Hf2 Re1 V3 (space group P6₃/mmc, No. 194), (101̄2) surface; ML-DFT (r2SCAN); surface energy 2.7 J/m2
Mo₂N(001) on a Pd₂Si(0001) substrate; ML-r2SCAN+rVV10 (remark: this method failed a lab check); separation work 3.0 J/m2